Approximate values from a learned model for materials that may not exist (not first-principles results)

When TiB on top of AlGaSb₂(001) is calculated with ML-r²SCAN, the energy per unit interface area is 1.4 J/m². We ran ML-r2SCAN+rVV10 on amorphous Ge–Te–S (16 at.% Ge, 69 at.% Te and 15 at.% S) (remark: a learned potential made the glass) and found that its energy of formation from the elements is 0.0 eV/atom. We ran ML-r²SCAN on a crystalline MgTc electrode on ZrO₂, with 2 O/nm² at the interface (remark: a learned potential made the glass; this method failed a lab check) and found that its gate electrode EWF is 3.6 eV. We ran ML-r2SCAN+rVV10 with HSE06 band edges on R3m InSe(0001) on C2/c BiVO4(11-1) and found that its valence band lineup (film measured from the substrate) is 0.8 eV. We ran ML-r2SCAN+rVV10 with HSE06 band edges on P-3m1 ZrTe2(0001) on F-43m InAs(110) (remark: this method failed a lab check) and found that its electron injection barrier is 0.0 eV. We ran ML-r2SCAN+D3 on amorphous Ga–Te–S (21 at.% Ga, 57 at.% Te and 22 at.% S) (remark: a learned potential made the glass) and found that its form. energy is -0.2 eV/atom. When amorphous B53Al47 oxide is calculated with ML-r²SCAN (remark: a learned potential made the glass), the DC dielectric constant is 5.7. When Ga₂Ni₆Tm₃ (Im3̄m) is calculated with ML-r2SCAN+rVV10, the heat of formation is -0.6 eV/atom. We ran ML-r²SCAN on the (110) surface of Sr3UO2(TeO3)4 (C2/c) and found that its surface energy σ is 0.4 J/m². We ran ML-r2SCAN+rVV10 on single-layer MoSi₂N₄ on a Td-WTe₂ electrode and found that its unrelaxed W_sep is 0.3 J/m². We ran an ML model of the study of a defect (r2SCAN+rVV10, against HSE06's band edges) on N_Te in BiSb₇Te₁₂ (C2/m) (remark: further charges may be stable) and found that its formation energy of the defect with the Fermi level at mid-gap, under growth conditions that favour it is 2.6 eV. When hafnium(IV) fluoride (Fdd2) is calculated with ML-r2SCAN+U+rVV10, the predicted Eg is 7.0 eV. When a Pb₀.₅Sr₀.₅TiO₃/Bi₀.₅La₀.₅GaO₃ heterostructure grown on NaSbO₃(001) is calculated with an ML model of a dielectric-dependent hybrid + SOC (remark: this method failed a lab check), the valence band lineup (first layer measured from the second layer) is 0.5 eV. We ran ML-r2SCAN with HSE06 band edges on Nᵢ in PuPaAc₂N₆ (P2₁/c) (remark: further charges may be stable) and found that its trap level Et − Ev (+1/0) is 0.8 eV. When TaNi₂ on top of GaSb(110) is calculated with ML-r²SCAN, the energy per unit interface area is 0.8 J/m². When Mg solute in Cu at 900 K is calculated with ML-r²SCAN, the free energy of grain boundary segregation is -0.4 eV.